Hf2Cu on InAlP2(110) by ML-r²SCAN => interfacial energy γ -0.30 J/m^2